Estimates from a network trained on simulations.

1. MgS (Cmcm), (111) surface, from the bulk band edges: ML-r²SCAN+rVV10 ionization energy 6.00 eV
2. ZnSe/In0.125Al0.125Ga0.75As0.8125Sb0.1875 interface, pseudomorphic on Zn0.9375Cd0.0625S(001): ML-HSE06 + SOC (remark: this method failed a lab check) hole barrier from the first layer into the second -1.30 eV
3. Ni2Sn2SbPd4 (P4/nmm), (101) surface: ML-r²SCAN+rVV10 work function 4.65 eV
4. Ba2GdAlSn2O9 (C2/c): ML-HSE estimated band gap 4.19 eV
5. (11-20) Rb3YSb2O6 surface (P-3m1): ML-r²SCAN ionization energy 4.46 eV
6. BaFeN3 (Pmc21), N migration by the interstitial mechanism, charge: 2, path: the easiest: ML-r²SCAN on a learned potential's paths migration barrier 0.89 eV
7. AlAs0.625P0.375/In0.75Al0.25P interface, pseudomorphic on Al0.3125Ga0.6875P(001): ML-HSE06 + SOC (remark: this method failed a lab check) hole barrier from the first layer into the second -0.24 eV
8. CsCl-type TlCl(110)/orthorhombic LaCrO3(100) stack: ML-r²SCAN+rVV10 (remark: this method failed a lab check) work of separation 1.07 J/m²